Machine-learning estimates, not calculations

crystal  functional  remark  work of separation [J/m²]
Sr2Nb2O7 (010) covered by FeCo (110)  ML-r2SCAN+rVV10  this method failed a lab check: work of separation  1.06
Zr2InN (0001) covered by CuTe (001)  ML-r2SCAN+rVV10  -  2.34
TiSe (10-10) covered by Zr2InN (0001)  ML-r2SCAN+rVV10  -  2.51
Pr2O2Se (01-11) covered by Ca3WO6 (10-1)  ML-r2SCAN+rVV10  -  1.34